According to ML-r2SCAN meta-GGA, the (101) surface of RaSr2O3 (Immm) has a surface energy σ of 0.64 J/m2. At the ML-r2SCAN and HSE06 level, monoclinic LiO6OsSr3 (No. 5) shows a low-frequency dielectric constant of 14.9. According to ML-HSE06 hybrid DFT, tetragonal Ag4Cs3Fr3Pu3S11 (No. 139) has a predicted Eg of 0.70 eV. According to ML-r2SCAN+rVV10, trigonal Rb4Sb3Sc3Se8 (No. 164) has an average electron effective mass of 0.38 m₀. According to ML-r2SCAN with HSE06 band edges, a P vacancy (V_P) in hexagonal BaIn2P2 (No. 194) (under the most favorable growth conditions for the defect) (remark: further charges may be stable) has a formation energy ΔEf with the Fermi level at the center of the bandgap of 1.67 eV. At the ML-r2SCAN+rVV10 level, amorphous In92Ni8 oxide (remark: a learned potential made the glass) shows an E of 108 GPa. At the ML-r2SCAN meta-GGA level, Cs2BaW2O8 (R-3m) (temperature: 300) shows a Tr(κL)/3 of the isotopically pure material at 300 K (BTE, r2SCAN functional) of 0.63 W/(m·K). At the ML-r2SCAN meta-GGA level, CeThSbNO (P-1) shows an E_f of -2.42 eV/atom. At the ML-r2SCAN with HSE06 band edges level, a FeGe/ZnO(10-10) Schottky contact (remark: this method failed a lab check) shows a φBn of -0.04 eV. At the ML-HSE06 hybrid DFT level, N on O's site in ScVO4 (Cmcm) (remark: further charges may be stable) shows an acceptor ionization energy (0/−) of 2.20 eV. At the ML-r2SCAN, quasi-harmonic to first order level, HSb (P63/mmc) shows a direction-averaged linear expansion coefficient αL(300 K) computed with the r2SCAN functional of 21.4 10⁻⁶/K. According to ML-r2SCAN and r2SCAN+rVV10, rhombohedral Ca4Mg2S8Zr (No. 166) has an electronic part of the relative permittivity (εel) of 5.29. At the ML-HSE06 hybrid DFT level, Ca6Ti6MnO23 (P4) shows an electronic part of the relative permittivity (εel) of 5.38. At the ML-r2SCAN meta-GGA level, Ba dissolved in Pt at 800 K shows an intergranular segregation free energy of -1.92 eV. According to ML-r2SCAN meta-GGA, orthorhombic MnZr3 (No. 71) has an E_f of 0.03 eV/atom. At the ML-r2SCAN meta-GGA level, P in Ni at 800 K shows an intergranular segregation free energy of -1.01 eV.